ML-r2SCAN+rVV10 predicts that Ag2Bi4O7 (C2/c) has a cohesive energy Ec of 3.84 eV/atom.

ML-r2SCAN+rVV10 gives NiCr₄P₄ (Pbam) a cohesive energy Ec of 4.28 eV/atom.

ML-r2SCAN gives EuFe₂In₈ (Pbam) a cohesive energy Ec of 2.91 eV/atom.

ML-r2SCAN predicts that Hf₂Pd₂Ag₂ZnCu (P4̄m2) has a cohesive energy Ec of 4.26 eV/atom.